According to ML-DFT (r2SCAN), Mg8VO9 in I4/mmm has an estimated direct band gap of 2.03 eV. According to ML-r2SCAN+U, CaCeSr2O6 in Pc has an estimated direct band gap of 1.56 eV. According to ML-r2SCAN+rVV10, Hg2In8SnSe3S13 in P-3 has an estimated direct band gap of 0.91 eV. At the ML-DFT (r2SCAN) level, KVF6 in R-3 shows an estimated direct band gap of 3.63 eV. At the ML-hybrid DFT (HSE06) level, C5H7N3O4 in P-1 shows an estimated direct band gap of 4.23 eV. According to ML-DFT (PBEsol), LaTa2NbBi2O12 in P-1 has an estimated direct band gap of 2.70 eV. According to ML-hybrid DFT (HSE06), FeInCr2O6 in P-1 has an estimated direct band gap of 3.11 eV. At the ML-hybrid DFT (HSE06) level, PbZnTeO6 in P312 shows an estimated direct band gap of 1.61 eV. At the ML-hybrid DFT (HSE06) level, CaSb2F8 in C2/m shows an estimated direct band gap of 5.96 eV. According to ML-hybrid DFT (HSE06), TmOBr in Pnma (remark: 4f levels left out) has an estimated direct band gap of 5.73 eV. According to ML-r2SCAN+U, KAg2CoO6 in P1 has an estimated direct band gap of 0.77 eV. According to ML-r2SCAN+rVV10, RbInSe in C2/m has an estimated direct band gap of 0.97 eV. According to ML-r2SCAN+rVV10, TbInZrSe5 in P-1 (remark: 4f levels left out) has an estimated direct band gap of 1.09 eV. According to ML-r2SCAN+rVV10, B3H4ON2As in P-1 has an estimated direct band gap of 3.72 eV. At the ML-r2SCAN+U level, GaVO4 in C2 shows an estimated direct band gap of 3.83 eV. According to ML-DFT (r2SCAN), KNaN2H4Cr2O6 in P-1 has an estimated direct band gap of 2.89 eV.